Machine-learning estimates, not calculations

Calculations on a vacancy–silicon defect pair (Vac(Al)–Si(N)) in aluminum nitride (AlN) with ML-DFT-HSE06 yield a complex binding energy (energy cost of separating the pair) for Si(N)⁺² + Vac(Al)⁰ ⇌ (Si(N)-Vac(Al))⁺² of 7.24 eV.

With ML-DFT-HSE06, we obtain for a copper–cobalt defect pair (Cu(i)–Co(i)) in monoclinic hafnia a complex binding energy (energy cost of separating the pair) for Co(i)⁰ + Cu(i)⁰ ⇌ (Co(i)-Cu(i))⁰ of 0.69 eV.

Calculations on a niobium–niobium defect pair (Nb(W)–Nb(W)) in 2H-tungsten diselenide with surrogate DFT-HSE06 yield a complex binding energy (energy cost of separating the pair) for neutral pair from neutral constituents of -0.16 eV.

Calculations on a lithium–arsenic defect pair (Li(i)–As(Ga)) in gallium(III) arsenide (GaAs) with estimated DFT-HSE06 yield a complex binding energy (energy cost of separating the pair) for As(Ga)⁺² + Li(i)⁺¹ ⇌ (As(Ga)-Li(i))⁺³ of -0.71 eV.

With ML-DFT-HSE06, we obtain for F on O's site next to Na on Zr's site in monoclinic ZrO2 in P21/c a complex binding energy (energy cost of separating the pair) for Fermi level in the middle of the gap of 1.23 eV.

With ML-DFT-HSE06, we obtain for a copper–silver defect pair (Cu(i)–Ag(Si)) in silicon (Si) a complex binding energy (energy cost of separating the pair) for Ag(Si)⁻¹ + Cu(i)⁰ ⇌ (Ag(Si)-Cu(i))⁻¹ of 1.27 eV.

Calculations on a manganese–silver defect pair (Mn(i)–Ag(C)) in cubic diamond (carbon) with estimated DFT-HSE06 yield a complex binding energy (energy cost of separating the pair) for Ag(C)⁻² + Mn(i)⁺¹ ⇌ (Ag(C)-Mn(i))⁻¹ of 5.14 eV.

With ML-estimated DFT-HSE06, we obtain for Ag on Al's site next to Ti on Al's site in α-Al2O3 in R-3c a complex binding energy (energy cost of separating the pair) for Ag(Al)⁻² + Ti(Al)⁺¹ ⇌ (Ag(Al)-Ti(Al))⁻¹ of 1.28 eV.

With ML-DFT-HSE06, we obtain for a rhenium–lithium defect pair (Re(In)–Li(Zn)) in IGZO (InGaZnO4) in P2/m (modeled as an ordered alloy) a complex binding energy (energy cost of separating the pair) for Li(Zn)⁻¹ + Re(In)⁺³ ⇌ (Li(Zn)-Re(In))⁺² of 1.02 eV.

With estimated DFT-HSE06, we obtain for Ge on Zn's site next to S on O's site in wurtzite ZnO in P63mc a complex binding energy (energy cost of separating the pair) for Fermi level at the valence band maximum of -0.22 eV.

With surrogate DFT-HSE06, we obtain for a vacancy–tin defect pair (Vac(Si)–Sn(C)) in 4H-silicon carbide in P63mc a complex binding energy (energy cost of separating the pair) for Fermi level at the valence band maximum of 4.95 eV.

With estimated DFT-HSE06, we obtain for a sodium–aluminum defect pair (Na(i)–Al(Ge)) in germanium (Ge) a complex binding energy (energy cost of separating the pair) for neutral pair from neutral constituents of 1.13 eV.

With ML-predicted DFT-HSE06, we obtain for a vacancy–tungsten defect pair (Vac(Zr)–W(Zr)) in HZO (HfZrO4) in Pc (modeled as an ordered alloy) a complex binding energy (energy cost of separating the pair) for W(Zr)⁻³ + Vac(Zr)⁻⁴ ⇌ (W(Zr)-Vac(Zr))⁻⁷ of -1.22 eV.

With ML-predicted DFT-HSE06, we obtain for C on P's site next to Si on Ga's site in zinc-blende GaP in F-43m a complex binding energy (energy cost of separating the pair) for neutral pair from neutral constituents of 2.85 eV.

Calculations on a sodium–copper defect pair (Na(Hf)–Cu(Si)) in zircon-type hafnium orthosilicate with ML-DFT-HSE06 yield a complex binding energy (energy cost of separating the pair) for Cu(Si)⁰ + Na(Hf)⁻³ ⇌ (Cu(Si)-Na(Hf))⁻³ of 0.68 eV.

Calculations on Hf on Ti's site next to a vacancy of Ti in rutile TiO2 in P42/mnm with ML-predicted DFT-HSE06 yield a complex binding energy (energy cost of separating the pair) for neutral pair from neutral constituents of -0.01 eV.

With ML-predicted DFT-HSE06, we obtain for a gallium–lutetium defect pair (Ga(i)–Lu(Ga)) in gallium(III) nitride (GaN) a complex binding energy (energy cost of separating the pair) for Fermi level in the middle of the gap of 1.01 eV.

Calculations on a gallium–gallium defect pair (Ga(Si)–Ga(O)) in α-quartz silicon dioxide with ML-DFT-HSE06 yield a complex binding energy (energy cost of separating the pair) for Ga(O)⁻¹ + Ga(Si)⁻¹ ⇌ (Ga(O)-Ga(Si))⁻² of -1.06 eV.

Calculations on an oxygen–beryllium defect pair (O(i)–Be(Sc)) in bixbyite scandia with estimated DFT-HSE06 yield a complex binding energy (energy cost of separating the pair) for Be(Sc)⁰ + O(i)⁺¹ ⇌ (Be(Sc)-O(i))⁺¹ of 1.66 eV.

Calculations on an yttrium–tin defect pair (Y(Si)–Sn(Si)) in beta-silicon nitride in P63/m with ML-estimated DFT-HSE06 yield a complex binding energy (energy cost of separating the pair) for neutral pair from neutral constituents of 0.07 eV.

With surrogate DFT-HSE06, we obtain for a hafnium–gallium defect pair (Hf(Sn)–Ga(O)) in rutile stannic oxide a complex binding energy (energy cost of separating the pair) for Fermi level at the valence band maximum of 0.47 eV.

Calculations on a beryllium–beryllium defect pair (Be(i)–Be(Ce)) in ceria (cerium dioxide) in Fm-3m with ML-DFT-HSE06 yield a complex binding energy (energy cost of separating the pair) for Be(Ce)⁺¹ + Be(i)⁺² ⇌ (Be(Ce)-Be(i))⁺³ of 0.9 eV.

With ML-estimated DFT-HSE06, we obtain for a scandium–nitrogen defect pair (Sc(Si)–N(O)) in zircon-type ZrSiO4 a complex binding energy (energy cost of separating the pair) for N(O)⁰ + Sc(Si)⁻¹ ⇌ (N(O)-Sc(Si))⁻¹ of 0.04 eV.

Calculations on a hydrogen–chlorine defect pair (H(i)–Cl(O)) in magnesia (MgO) with estimated DFT-HSE06 yield a complex binding energy (energy cost of separating the pair) for neutral pair from neutral constituents of 3.16 eV.

Calculations on a fluorine–beryllium defect pair (F(i)–Be(Ca)) in calcium fluoride (CaF2) in Fm-3m with estimated DFT-HSE06 yield a complex binding energy (energy cost of separating the pair) for Fermi level at the conduction band minimum of -0.34 eV.